ML estimates for materials that may not exist.

ML-HSE06 gives KRb2NaCe2S6 [P-1] an estimated fundamental gap including spin–orbit effects of 2.18 eV.